Machine-learning estimates, not calculations

[estimated HSE06] monoclinic HfO2 (space group P21/c), pair made of tungsten incorporated on the hafnium sublattice and the vanadium interstitial: association energy (> 0 is attractive) for W_Hf× + vanadium_i• ⇌ (W_Hf-vanadium_i)• = 0.7 eV